Estimates, from a fitted model

ML-estimated volume per atom [Å³]
Cs₂C₂O₅, 18.87
MgFe₂IO₃, 16.25
Ba5In3O, 35.5
FeAl₃GeBO₉, 11.27
B₂Hg₂Rb₄Se₇, 31.0
EuPSe3O5F10, 15.11
Sn4Si3Br2, 27.1
AgPbS₂, 22.8